Machine-learning estimates, not calculations

tetragonal CaO2 (001)/hexagonal AlN (11-20) stack | estimated r2SCAN+rVV10 | work per unit area to separate the interface into two free surfaces 0.87 J/m^2
hexagonal Mg (0001)/cubic RbAu (100) stack | estimated r2SCAN+rVV10 (remark: this method failed a lab check: work of separation) | work per unit area to separate the interface into two free surfaces 1 J/m^2